Every entry in this file is a machine-learned estimate of what the listed functional would return, not a calculated or measured result. Some random noise has been added.

The entry for a single Ta interstitial attached to a cluster of one Se substituted next to a vacancy in Ge (Fd-3m) records the ML-HSE06 attachment energy (one extra neutral interstitial joining a neutral cluster, positive if bound) as about 2.7 eV.
In the ML-HSE06 description of an extra Mo atom between lattice sites and Bi on the Si sublattice in adjacent positions in the Si (Fd-3m) lattice (remark: all defects neutral), the pair binding energy is -0.06 eV.
In the ML-HSE06 description of a vacancy decorated with two Ga and two Si on adjacent substitutional sites in germanium, the vacancy-dopant cluster binding energy (amount by which the neutral cluster lies below all its isolated neutral parts) is 0.5 eV.
The ML-HSE06 result for the full dissociation energy (cost of separating the cluster into a vacancy and individual dopants, all neutral) of a dopant-vacancy complex of composition Zn2BeV in germanium is about 2.5 eV.
For the capture energy (drop in energy on adding one neutral interstitial to the neutral cluster) of the complex formed when one Cl atom in an interstitial position joins the vacancy-dopant cluster BiV in germanium, ML-HSE06 yields about 2.5 eV.
Going by ML-HSE06, the interstitial binding energy (relative to the existing neutral cluster and a distant neutral interstitial, positive if bound) for an interstitial H atom held at a complex of one vacancy and two N on adjoining lattice sites in Ge should be 2.26 eV.
When interstitial N directly beside Nb substituting for Si in SiGe, ordered as zinc blende (the real alloy is random) (remark: all defects neutral) is treated with ML-HSE06, the pair binding energy is 2.6 eV.
With exchange and correlation described by ML-HSE06, the total binding energy (neutral cluster relative to all its separate neutral parts, positive if bound) for a vacant site bordered by one Ga and one P in substitutional positions in silicon is 3.3 eV.
The ML-HSE06 data give the interstitial detachment energy (cost of moving the added interstitial far from the cluster, all species neutral) for an extra Ni atom between lattice sites added to the vacancy-centred Sn2V cluster in germanium as 2.30 eV.
